Machine-learning estimates, not calculations

SiC (space group F-43m), interstitial Ca atoms with charge +2, 3C by ML-predicted r2SCAN => activation energy for migration 2.03 eV
ZrO2, -3 state of Sb substituting Zr and migrating via a Zr vacancy, monoclinic by ML-r2SCAN => migration barrier 2.76 eV
zinc telluride ZnTe, interstitial vanadium diffusion, +2 charge state by estimated DFT-r2SCAN => migration barrier 1.27 eV
TiO2, Re_Ti bound to a nearest-neighbour Ti vacancy, q = -3, rutile by surrogate HSE06 => migration barrier 2.64 eV
TiC (space group Fm-3m), Pt_Ti–V_Ti complex, rock-salt by surrogate r2SCAN => rate-limiting migration barrier 5.1 eV